Estimates from a network trained on simulations for known or invented materials (not first-principles results)

When amorphous Co61B18Fe21 is calculated with ML-r²SCAN (remark: a learned potential made the glass; the modulus is about 15% above a fully relaxed glass's), the elastic modulus (E) is 176 GPa.

When aluminum hafnium yttrium oxide glass (Al0.38Hf0.34Y0.28O1.67) is calculated with ML-r2SCAN+rVV10 (remark: a learned potential made the glass), the elastic modulus (E) is 136 GPa.

We ran ML-r2SCAN+rVV10 on Ga-O glass (11 at.% O, balance Ga, 2.423 g/cm3) (remark: a learned potential made the glass) and found that its elastic modulus (E) is 95 GPa.

When Te-Sb-Ge glass (33 at.% Sb and 29 at.% Ge, balance Te) is calculated with ML-r2SCAN+rVV10 (remark: a learned potential made the glass), the elastic modulus (E) is 29 GPa.